Properties predicted by machine learning for materials that may not exist (not first-principles results)

Task: estimate the ML-r²SCAN+rVV10 with HSE06 band edges result for TiAl(101) on MgTiO3(10−14) (ilmenite structure).
Answer: Φ_Bn 0.8 eV

Task: estimate the ML-HSE06 result for N on S's site in SiS2 (space group Ibam) (remark: further charges may be stable).
Answer: acceptor level (-/0) above E_v 1.4 eV

Q: What does ML-HSE06 give for Cu2MnSnTeS3 (space group Cm)?
A: The high-frequency dielectric constant is 7.9.

Q: What does ML-r²SCAN+rVV10 give for non-crystalline Ge₀.₃₄Te₀.₅₁Se₀.₁₅ (remark: a learned potential made the glass)?
A: The Young's modulus E is 21 GPa.

Task: estimate the ML-r²SCAN+rVV10 result for a film of CuZn(110) on LaInO₃(100) (remark: this method failed a lab check).
Answer: work of separation W_sep 1.3 J m⁻²

Q: What does ML-r²SCAN+rVV10 give for TiO₂(101) [I4₁/amd] with a Bi₂Se₃(0001) overlayer (remark: this method failed a lab check)?
A: The work of separation W_sep is 0.3 J m⁻².

Q: What does ML-r²SCAN+rVV10 with HSE06 band edges give for the CuRhO₂(011̄2)/Mg₃NF₃(100) interface?
A: The valence band offset (CuRhO₂ relative to Mg₃NF₃) is 1.3 eV.

Q: What does ML-r2SCAN give for La4B6O15 (space group C2/c)?
A: The bulk modulus B is 150 GPa.

Task: estimate the ML-r²SCAN+rVV10 with HSE06 band edges result for ZnF₂(101) with an YAg(110) overlayer (remark: this method failed a lab check).
Answer: Φ_Bn 0.8 eV

Q: What does ML-r²SCAN+rVV10 give for hexagonal GaN(112̄0) with a La₃TaO₇(100) overlayer (remark: this method failed a lab check)?
A: The work of separation W_sep is 1.2 J m⁻².

Q: What does ML-r2SCAN give for Be₃Hf on an amorphous ZrO₂ substrate (remark: a learned potential made the glass; this method failed a lab check)?
A: The EWF is 3.8 eV.

Q: What does ML-r²SCAN+rVV10 give for a neutral N vacancy in Sr2MgN2 (space group I4/m) (N-rich)?
A: The energy of formation is 2.2 eV.

Q: What does ML-r2SCAN give for crystalline Ir₃Hf on an amorphous HfSiO₄ substrate, interfacial oxygen 7 nm⁻² (remark: a learned potential made the glass)?
A: The unrelaxed interfacial separation energy per unit area is 2.3 J m⁻².

Task: estimate the ML-r2SCAN result for the (112̄6) surface of Lu₂Se₃ (space group #148).
Answer: specific surface energy 0.6 J m⁻²

Task: estimate the ML-r2SCAN result for an amorphous SiO₂/HfO₂ stack with an oxide layer whose cations are 50% barium and 50% radium (remark: a learned potential made the glass; this method failed a lab check; the HfO2 is largely crystalline).
Answer: V_t shift -1.27 V

Q: What does ML-r²SCAN+rVV10 give for GaAsSe₃ (space group #160)?
A: The formation enthalpy is -0.3 eV per atom.

Task: estimate the ML-r2SCAN result for TiSe₁₅P₆₄ (space group #14).
Answer: bulk modulus B 19 GPa

Task: estimate the ML-r²SCAN+rVV10 with HSE06 band edges result for SrO(100) with an Ir₃Si(001) overlayer (remark: this method failed a lab check).
Answer: Φ_Bn 1.9 eV

Q: What does ML-r2SCAN give for non-crystalline In₀.₀₆Si₀.₄Se₀.₅₄ (remark: a learned potential made the glass)?
A: The static dielectric constant ε_0 is 9.

Task: estimate the ML-r²SCAN with HSE06 band edges result for Cr on Mg's site in Mg2Si (space group Fm-3m) (remark: further charges may be stable).
Answer: acceptor level (-/0) above E_v 0.4 eV

Task: estimate the ML-r2SCAN result for YSb on SiGe(110).
Answer: interfacial energy γ 0.9 J m⁻²

Q: What does ML-r2SCAN give for Ir₃Pb on an amorphous Al₂O₃ substrate, interfacial oxygen 2 nm⁻² (remark: a learned potential made the glass)?
A: The unrelaxed interfacial separation energy per unit area is 1.1 J m⁻².

Task: estimate the ML-r2SCAN result for Ni₅GaZn₂ (space group #115).
Answer: shear modulus 71 GPa

Task: estimate the ML-r²SCAN, quasi-harmonic to first order result for Ti₂Cr₃C₄ (space group #12).
Answer: mean linear thermal expansion coefficient at room temperature from r2SCAN 6 10⁻⁶/K